{"formula": "bilayer of ReSeS", "xc": "ML-r²SCAN+rVV10", "remark": "this method failed a lab check", "work of separation [J/m²]": 0.33}